compound	symmetry	functional	result
CaSrHAs2	P63mc, #186	ML-DFT (r2SCAN)	mean sound speed 2.87 km/s
SrTiSiO5	Pbcm	ML-hybrid DFT (HSE06)	reflectance below the gap 0.097